The ML-estimated highest phonon frequency associated with Pnma GdCoSe3 is 246 cm⁻¹. The ML-estimated highest phonon frequency associated with CeSn2O6 is 703 cm⁻¹. The ML-estimated highest phonon frequency associated with Rb0.58Cs1.42PtC2 is 1825 cm⁻¹. The ML-estimated highest phonon frequency associated with Sr0.97Ba0.03CrSnP3O12 is 1195 cm⁻¹. The ML-estimated highest phonon frequency associated with Co2InSbCl6 is 350 cm⁻¹. The ML-estimated highest phonon frequency associated with SrSn(GeO3)3 is 922 cm⁻¹. The ML-estimated highest phonon frequency associated with Ba0.84Sr2.16N0.94O0.04Ir is 407 cm⁻¹. The ML-estimated highest phonon frequency associated with Cs2ReF9 is 574 cm⁻¹. The ML-estimated highest phonon frequency associated with Sr2MnO1.43Cl2.57 is 425 cm⁻¹.